Approximate values from a learned model for known or invented materials.

compound  space group  system  method  remark  result
C$_{18}$H$_{20}$N$_{2}$Ge$_{2}$  P$\bar{1}$, no. 2  -  ML-r²SCAN+rVV10  -  hole effective mass 5 m_e
BaW31  Fm-3m  -  ML-r2SCAN  -  intraband plasma frequency 4.7 eV
amorphous Bi-Hf-O-N (cation ratio Bi:Hf = 94:6, N/(N+O) = 0.8)  -  -  ML-r²SCAN+rVV10  a learned potential made the glass  Young's modulus of elasticity 42 GPa
TiN(001) on top of baddeleyite-structured HfO$_{2}$(111)  -  -  ML-r²SCAN+rVV10  this method failed a lab check  interface separation energy 1.1 J m⁻²
AuIn$_{2}$CaB  P4mm, no. 99  -  ML-PBEsol  -  electrical resistivity at 300 K 14 uOhm cm
TiZr$_{2}$C$_{3}$  P2$_{1}$3, no. 198  -  ML-r2SCAN  -  electrical resistivity at 300 K 28 uOhm cm
Al$_{2}$Mg$_{3}$N$_{4}$  C2/c, no. 15  interstitial O  an ML model of the study of a defect (r²SCAN, against HSE06's band edges)  further charges may be stable  E$_{form}$ (mid-gap Fermi level, growth conditions favoring the defect) 3.6 eV
Au$_{3}$Ga$_{2}$CdMg  Pmmm, no. 47  -  ML-r2SCAN  -  B$_{0}$ 88 GPa
ZnRh  Pm$\bar{3}$m, no. 221  Rh–Zn exchange defect, charge: 0  ML-r2SCAN  -  total energy change on exchanging the positions of two nearby atoms 1.4 eV
Sc$_{5}$Lu$_{6}$SiO$_{17}$N  Cm, no. 8  -  ML-r2SCAN  without LO-TO splitting  highest-frequency Γ mode without LO–TO splitting 879 cm⁻¹
amorphous Ba-Ti-Si-O-N (cation ratio Ba:Ti:Si = 40:39:21, N/(N+O) = 0.54)  -  -  ML-r²SCAN+rVV10  a learned potential made the glass  density 4.5 g cm⁻³
AlGa$_{3}$  Pmmn, no. 59  -  ML-r2SCAN  -  direction-averaged coefficient of linear thermal expansion (CLTE) at 300 K 23 ppm/K